Q: What does ML-TASK give for rhombohedral Ca2 S6 Se4 Sn5 Sr3 (space group R-3m, No. 166)?
A: The predicted band gap is 1.7 eV.

Task: estimate the ML-r2SCAN result for rhombohedral Ag1 Co6 Cu1 Ni7 Sn4 (space group R-3m, No. 166).
Answer: predicted band gap 0.0 eV

Q: What does ML-r2SCAN+rVV10 give for beta-uranyl hydroxide?
A: The predicted band gap is 2.7 eV.

Q: What does ML-r2SCAN give for tetragonal Au1 In4 Ru3 Sr2 (space group P-4m2, No. 115)?
A: The predicted band gap is 0.0 eV.